Estimates, from a fitted model

# ML-estimated phonon thermal conductivity [W/(m K)]; ML-estimated volume per atom [Å³ per atom]; ML-estimated formation enthalpy [eV/atom]; ML-estimated Debye temperature Θ_D [K]
NbMgRh2 | 7.5 15.29 -0.52 318
PdNiSb2 | 3.02 18.56 -0.42 252
Ag3SiP7 | 1.71 19.04 -0.13 326
Yb3Mn6ZnSb6As | 1.99 24.3 -0.56 218
R-3 CrGeS3 | 6.1 19.49 -0.69 297
Eu0.8455Ba0.1045Fe4Sb12 | 1.60 22.7 -0.21 284
EuBe2Bi2 | 6.4 24.3 -0.32 213
GdSi3Pt | 5.9 17.50 -0.80 351